Rough figures, taken from calculations and perturbed at random

Al2O3 in R-3c, interstitial Fe diffusion, corundum, charge +3, unpaired electrons: 1
functional: approximate r2SCAN
remark: 1 of the search's elastic bands or relaxations gave no result, which could hide a lower path; If the spin changes on the way, to 3 unpaired electrons, the barrier in r2SCAN in the smaller cell could be as low as 3.35 eV; If the spin changes on the way, to 5 unpaired electrons, the barrier in r2SCAN could be as low as 2.87 eV; In HSE06 the form with 5 unpaired electrons is 0.38 eV lower, and its own barrier is 2.80 eV
rate-limiting migration barrier (along [0 0 1]): 3.69 eV

hafnon (HfSiO4), La_Hf-H_i pair
functional: approximate HSE06
transition level below conduction band (+2/+1): 7.56 eV

Ti, Sn on Ti moving with a neighbouring V_Ti, hcp
functional: approximate r2SCAN
migration energy (within the (0 0 1) plane): 1.09 eV

wurtzite ZnO, 1NN complex of F substituting for O with one Mg atom in place of a host Zn atom
functional: approximate HSE06
binding energy (positive if they attract) (Fermi level at the valence band's top): -0.47 eV

TiC, N_int, rock-salt
functional: approximate r2SCAN
rate-limiting migration barrier (in all three dimensions): 2.89 eV

sinoite (Si2N2O), substitutional P on the Si site next to P on the Si sublattice
functional: approximate HSE06
0/-2 level relative to the VBM: 5.28 eV

HfO2 in Pca21, Mg_Hf-Sr_Hf complex
functional: approximate HSE06
remark: the host may rearrange around Mg_Hf–Sr_Hf(0); the host may rearrange around Mg_Hf–Sr_Hf(-2)
charge transition level (0/-2) below the conduction band minimum: 4.47 eV

zinc-blende CdTe in F-43m, arsenic substituting for tellurium next to a phosphorus atom occupying a tellurium site
functional: approximate HSE06
binding energy evaluated at the conduction band's bottom: -0.46 eV

w-AlN, Li occupying one Al site paired with Be substituting for Al at nearest-neighbour distance
functional: approximate HSE06
binding energy evaluated at the valence band's top: 0.33 eV

β-Si3N4 in P63/m, Al_Si-Si_N pair
functional: approximate HSE06
remark: Al_Si–Si_N(+4) may not be converged
binding energy evaluated at the valence band's top: 3.47 eV

zinc-blende InP, nearest-neighbour configuration of the P_In substitutional defect and a single P atom replacing In
functional: approximate HSE06
binding energy with pair and constituents neutral: 0.48 eV

diamond cubic Si in Fd-3m, Au on the Si sublattice and F at an interstitial site on neighbouring sites
functional: approximate HSE06
E(+1/0) − E_VBM: 0.23 eV

MgO in Fm-3m, first-neighbour pair formed by one Na atom in place of a host Mg atom and substitutional N on the O site
functional: approximate HSE06
transition level above valence band (0/-1): 1.25 eV

4H-SiC, Ge on Si's site next to a vacancy of Si
functional: approximate HSE06
remark: Ge_Si–v_Si(0) can rearrange into a lower defect; Ge_Si–v_Si can rearrange into a lower defect; v_Si can rearrange into a lower defect
binding energy, neutral complex from neutral partners: -0.11 eV

Hf0.5Zr0.5O2 in hafnia's polar orthorhombic form, with Hf and Zr in alternate (001) planes, Mn in interstitial configuration with charge 0, unpaired electrons: 1
functional: approximate r2SCAN
remark: If the spin changes on the way, to 3 unpaired electrons, the barrier in r2SCAN could be as low as 1.76 eV; If the spin changes on the way, to 3 unpaired electrons, the barrier in HSE06 could be as low as 1.50 eV
migration barrier (along [1 0 0]): 2.38 eV

wurtzite GaN in P63mc, Be_Ga substitution next to a hydrogen interstitial
functional: approximate HSE06
binding energy (Fermi level at the valence band's top): 1.82 eV